Estimates, from a fitted model

For each compound: ML-estimated band-gap energy [eV]; ML-estimated high-frequency dielectric constant
TlMo2O5 | 1.29, 5.8
K2Be4La3.84Sr0.16O11 | 5.53, 3.53
Eu2GeO5 | 3.30, 3.66
SrCr2Si2O7 | 3.36, 3.04
Rb3Ti0.04Mg0.96H5 | 3.86, 2.79
Al0.7Ga0.3As0.56Sb0.44 | 1.47, 10.0
Zn2MoSO7 | 4.35, 3.16
Na14Cr2N8O | 1.53, 4.09
K2CoGeO4 (space group Pc) | 3.02, 2.77
InAgHg2S4 (space group I-42m) | 0.99, 7.4
Ba3Ti2O5F4 (space group I4/mmm) | 3.56, 3.77
SeTlSbS | 1.28, 10.8
LiGdSiSe4 (space group Ama2) | 2.66, 6.3
Rb2Pd3O4 | 1.51, 4.60
Ag3PSe4 | 1.60, 7.6
La3AsS4.96O0.04Br2 | 2.84, 5.5